Values estimated by a neural network for possibly hypothetical materials (not calculations):

formula & method & ideal work of separation (unrelaxed) [J/m^2] \\
\hline
Bi (01$\bar{1}$2)/1L-GaTe junction & ML-r2SCAN+rVV10 & 0.28 \\
Ru (10$\bar{1}$1)/1L-HfS$_2$ junction & ML-r2SCAN+rVV10 & 1.88 \\
monolayer PbI2 on VN(100) & ML-r2SCAN+rVV10 & 0.29 \\
Ru (0001)/1L-WSSe (Se side down) junction & ML-r2SCAN+rVV10 & 1.27 \\
Rh (111)/1L-MoS$_2$ junction & ML-r2SCAN+rVV10 & 1.67 \\
Ir (110)/1L-HfSe$_2$ junction & ML-r2SCAN+rVV10 & 1.63 \\
monolayer Sb2Te3 on TaN(100) & ML-r2SCAN+rVV10 & 1.86 \\
In (001)/1L-ZrSe$_3$ junction & ML-r2SCAN+rVV10 & 0.81 \\